Surrogate-model predictions for possibly hypothetical materials.

Hf$_3$PtPd$_2$Al$_3$ in #189; ML-r2SCAN; wavelength of the reflectance dip 494 nm